A fitted model's guesses for real and hypothetical materials (not calculations)

We ran ML-r2SCAN+rVV10 with HSE06 band edges on Fm-3m LaP(100) on P21 Te2O5(100), fit 3 and found that its VBM of LaP relative to Te2O5 is 2.59 eV.
We ran ML-r2SCAN+rVV10 with HSE06 band edges on P63mc CdS(10-10) deposited on Pm-3m SrTiO3(110) and found that its VBM of CdS relative to SrTiO3 is 1.08 eV.